Properties predicted by machine learning for real and hypothetical materials (not calculations).

| Compound | Symmetry | System | Functional | Surface energy [J/m^2] |
|---|---|---|---|---|
| monoclinic Hf₂Sb₃SmTe | Cc, #9 | (010)-oriented surface | ML-r2SCAN+rVV10 | 1.04 |
| monoclinic CdLiO₆TaTi | Pc, #7 | (001)-oriented surface | ML-DFT (r2SCAN) | 1.06 |
| orthorhombic Co₅Fe₂Ge | Pbam, #55 | (201)-oriented surface | ML-DFT (r2SCAN) | 2.09 |
| V5Zn3 | I4/mcm | (211) surface | ML-DFT (r2SCAN) | 2.13 |
| tetragonal At₂ClLa | I4/m, #87 | (110)-oriented surface | ML-r2SCAN+rVV10 | 0.18 |
| orthorhombic In₂Si₄V | Cmcm, #63 | (111)-oriented surface | ML-DFT (r2SCAN) | 0.92 |
| orthorhombic BaBi₂Nb₂O₉ | Cmc2₁, #36 | (110)-oriented surface | ML-DFT (r2SCAN) | 0.88 |
| orthorhombic CuSbTe₂ | Pnma, #62 | (012)-oriented surface | ML-DFT (r2SCAN) | 0.23 |
| Sr2YScO5 | P-1 | (001) surface | ML-DFT (r2SCAN) | 1.05 |
| monoclinic GaIrK | P2₁, #4 | (201)-oriented surface | ML-DFT (r2SCAN) | 0.52 |
| tetragonal Al₂MgN₆Si₂Sr | I-4, #82 | (101)-oriented surface | ML-DFT (r2SCAN) | 2.02 |
| monoclinic La₃LiO₄ | C2/m, #12 | (001)-oriented surface | ML-r2SCAN+rVV10 | 0.94 |